1L α-In2Se3 (octahedral In down) supported on graphite
functional: ML-r2SCAN+rVV10 with HSE06 band edges
remark: this method failed a lab check
electron barrier: -0.17 eV

monolayer GeSe on W(111)
functional: ML-r2SCAN+rVV10 with HSE06 band edges
remark: this method failed a lab check
electron barrier: 1.10 eV

1L WSi2N4 supported on Ni(110)
functional: ML-r2SCAN+rVV10 with HSE06 band edges
remark: this method failed a lab check
electron barrier: 0.39 eV

1L MoSSe (S side down) supported on HfSiS
functional: ML-r2SCAN+rVV10 with HSE06 band edges
remark: this method failed a lab check
electron barrier: 0.48 eV

1L ZrS2 supported on Cd(0001)
functional: ML-r2SCAN+rVV10 with HSE06 band edges
remark: this method failed a lab check
electron barrier: 0.27 eV

monolayer PtTe2 on Zn(0001)
functional: ML-r2SCAN+rVV10 with HSE06 band edges
remark: this method failed a lab check
electron barrier: 0.60 eV

1L SnS2 supported on Sn(101)
functional: ML-r2SCAN+rVV10 with HSE06 band edges
remark: this method failed a lab check
electron barrier: 0.19 eV

1L MoS2 supported on Co(0001)
functional: ML-r2SCAN+rVV10 with HSE06 band edges
remark: this method failed a lab check
electron barrier: 0.68 eV

monolayer PtS2 on HfTe2
functional: ML-r2SCAN+rVV10 with HSE06 band edges
remark: this method failed a lab check
electron barrier: 0.68 eV

monolayer SnS2 on AuAl2(111)
functional: ML-r2SCAN+rVV10 with HSE06 band edges
remark: this method failed a lab check
electron barrier: 0.35 eV

monolayer SnSe2 on CoSi2(110)
functional: ML-r2SCAN+rVV10 with HSE06 band edges
remark: this method failed a lab check
electron barrier: 0.29 eV

1L ZrNCl supported on Ta2Se
functional: ML-r2SCAN+rVV10 with HSE06 band edges
remark: this method failed a lab check
electron barrier: 0.16 eV

1L Sb2Te3 supported on PtTe
functional: ML-r2SCAN+rVV10 with HSE06 band edges
remark: this method failed a lab check
electron barrier: 0.24 eV

1L Bi2Se3 supported on NiTe2
functional: ML-r2SCAN+rVV10 with HSE06 band edges
remark: this method failed a lab check
electron barrier: -0.62 eV

1L MoSi2N4 supported on Zn(10-10)
functional: ML-r2SCAN+rVV10 with HSE06 band edges
remark: this method failed a lab check
electron barrier: 0.55 eV

monolayer BiOBr on IrTe2
functional: ML-r2SCAN+rVV10 with HSE06 band edges
remark: this method failed a lab check
electron barrier: 0.17 eV